Estimated by a model fitted to DFT

crystal	theory	remark	work of separation [J/m²]
cubic strontium chloride (111)/rhombohedral RbLaSe$_2$(0001) interface	ML-estimated r2SCAN+rVV10	-	0.12
La(111) on Sc-ended ScB2(0001) (aluminium diboride structure)	ML-estimated r2SCAN+rVV10	this method has passed no lab check, and failed one on pairs that react	2.07
cubic rubidium auride oxide (110)/hexagonal sodium peroxide (10$\bar{1}$0) interface	ML-estimated r2SCAN+rVV10	-	0.75
orthorhombic titanium monosilicide (210)/orthorhombic strontium carbonate (101) interface	ML-estimated r2SCAN+rVV10	this method failed a lab check: work of separation	0.72
hexagonal Ti$_2$GaN(0001)/orthorhombic copper germanium telluride (010) interface	ML-estimated r2SCAN+rVV10	-	2.71
R-3m RbTbSe2(10-14) on F-43m GaSb(110)	ML-estimated r2SCAN+rVV10	-	0.39
cubic ZrIr$_3$(100)/monoclinic Ag$_2$ZnSiO$_4$(010) interface	ML-estimated r2SCAN+rVV10	this method failed a lab check: work of separation	2.77
tetragonal tantalum arsenide (001)/orthorhombic ScAlN$_2$(110) [wurtzite (10-10)] interface	ML-estimated r2SCAN+rVV10	this method failed a lab check: work of separation	2.95
hexagonal Nb$_2$AlC(0001)/orthorhombic calcium titanate (100) interface	ML-estimated r2SCAN+rVV10	this method failed a lab check: work of separation	2.8
P6222 TaGe2(0001) on Pnnm CrB4(001)	ML-estimated r2SCAN+rVV10	-	3.53
orthorhombic cobalt digermanide (111)/hexagonal yttrium diboride (11$\bar{2}$0) interface	ML-estimated r2SCAN+rVV10	-	2.66
tetragonal scandium vanadate (100)/tetragonal zirconium silicate (100) interface	ML-estimated r2SCAN+rVV10	-	2.02
tantalum nitride (10$\bar{1}$0) [P$\bar{6}$2m]/monoclinic tantalum diarsenide (10$\bar{1}$) interface	ML-estimated r2SCAN+rVV10	-	2.28
tetragonal zinc tin phosphide (100)/cubic rubidium germanium iodide (100) interface	ML-estimated r2SCAN+rVV10	-	0.63
P63/mmc Pt2B(10-10) on P-31c Ti3O(0001)	ML-estimated r2SCAN+rVV10	-	5.57
orthorhombic cobalt monoboride (001)/trigonal neodymium oxysulfide (0001) interface	ML-estimated r2SCAN+rVV10	this method failed a lab check: work of separation	1.48
I4/mcm W5Si3(100) on P4132 Ta3Al2C(100)	ML-estimated r2SCAN+rVV10	-	3.64
Fm-3m HoS(100) on F-43m CdSe(100)	ML-estimated r2SCAN+rVV10	this method failed a lab check: work of separation	0.94
cubic ScPt$_3$(100)/trigonal hafnium ditelluride (0001) interface	ML-estimated r2SCAN+rVV10	-	1.42
zirconium(0001)/gallium oxide (11$\bar{2}$0) (corundum structure)	ML-estimated r2SCAN+rVV10	this method failed a lab check: a work of adhesion's change between two substrates	3.97
orthorhombic chrome carbide (101)/hexagonal titanium(10$\bar{1}$0) interface	ML-estimated r2SCAN+rVV10	-	5.66
hexagonal hafnium(10$\bar{1}$0)/tetragonal zirconium dihydride (101) interface	ML-estimated r2SCAN+rVV10	-	2.76
tin(100)/thorium dioxide (110) (fluorite structure)	ML-estimated r2SCAN+rVV10	this method failed a lab check: a work of adhesion's change between two substrates	0.62
nickel monoaluminide (110)/Si-terminated trivanadium silicide (111) (A15 structure)	ML-estimated r2SCAN+rVV10	this method has passed no lab check, and failed one on pairs that react	3.33
CoAl(110) on Ta-ended TaN(0001) (ε-TaN structure)	ML-estimated r2SCAN+rVV10	this method has passed no lab check, and failed one on pairs that react	5.27
tetragonal MnIr(101)/rhombohedral diyttrium carbide (0001) interface	ML-estimated r2SCAN+rVV10	-	3.13
P63/mmc Zn(10-10) on Ibam V6Si5(011)	ML-estimated r2SCAN+rVV10	-	2.67
hexagonal beryllium oxide (0001)A/rhombohedral Te$_4$O$_9$(0001) interface	ML-estimated r2SCAN+rVV10	-	0.75
I4/mmm In(110) on F-43m CuCl(110)	ML-estimated r2SCAN+rVV10	this method failed a lab check: work of separation	0.55
orthorhombic ScAlN$_2$(110) [wurtzite (10-10)]/tetragonal magnesium silicon arsenide (110) interface	ML-estimated r2SCAN+rVV10	-	1.31
orthorhombic CaAg(001)/orthorhombic Pd$_3$Te$_2$(010) interface	ML-estimated r2SCAN+rVV10	-	2.11
rhombohedral calcium cyanamide (11$\bar{2}$0)/rhombohedral Bi$_2$Te$_2$S(0001) interface	ML-estimated r2SCAN+rVV10	-	0.33